Surrogate-model predictions

cubic MgCu2(111)/tetragonal Mo5Si3(110) / ML-predicted r²SCAN+rVV10 / ideal work of separation 3.51 J/m²
Cmcm La3TaO7(001) on P213 RuSi(110) / ML-predicted r²SCAN+rVV10 / ideal work of separation 1.57 J/m²
Pm-3m SrTl(100) on R-3 NaBiO3(0001) / ML-predicted r²SCAN+rVV10 (remark: this method failed a lab check: work of separation) / ideal work of separation 3.99 J/m²
cubic YPt2(110)/tetragonal ZrSiS(001) / ML-predicted r²SCAN+rVV10 / ideal work of separation 1.32 J/m²
cubic V(110)/rhombohedral Ni3S2(10-11) / ML-predicted r²SCAN+rVV10 / ideal work of separation 4.04 J/m²
Pd(111) on HfGeO4(112) (scheelite structure) / ML-predicted r²SCAN+rVV10 (remark: this method failed a lab check: a work of adhesion's change between two substrates) / ideal work of separation 1.6 J/m²
film of Al(111) on antifluorite-structured Na2O(111) / ML-predicted r²SCAN+rVV10 (remark: this method failed a lab check: a work of adhesion's change between two substrates) / ideal work of separation 0.39 J/m²
cubic NbO(100)/orthorhombic CaBr2(010) / ML-predicted r²SCAN+rVV10 (remark: this method failed a lab check: work of separation) / ideal work of separation 0.93 J/m²
cubic HoAs(100)/cubic NaBr(100) / ML-predicted r²SCAN+rVV10 (remark: this method failed a lab check: work of separation) / ideal work of separation 0.8 J/m²
cubic DyH2(110)/rhombohedral HgIn(10-14) / ML-predicted r²SCAN+rVV10 / ideal work of separation 1.42 J/m²
tetragonal Zr3Si(110)/tetragonal MgF2(100) / ML-predicted r²SCAN+rVV10 (remark: this method failed a lab check: work of separation) / ideal work of separation 1.09 J/m²
cubic YSb(100)/tetragonal Cu2HgSiTe4(001) / ML-predicted r²SCAN+rVV10 (remark: this method failed a lab check: work of separation) / ideal work of separation 1.04 J/m²
hexagonal MnAs(10-10)/orthorhombic Y3Ge4(001) / ML-predicted r²SCAN+rVV10 / ideal work of separation 1.61 J/m²
cubic Ir(100)/cubic TbHg(111) / ML-predicted r²SCAN+rVV10 / ideal work of separation 4.45 J/m²
cubic Mo3Si(110)/orthorhombic Ag2SO4(011) / ML-predicted r²SCAN+rVV10 (remark: this method failed a lab check: work of separation) / ideal work of separation 2.57 J/m²
orthorhombic MoGe2(101)/rhombohedral Sb2TeSe2(0001) / ML-predicted r²SCAN+rVV10 (remark: this method failed a lab check: work of separation) / ideal work of separation 0.84 J/m²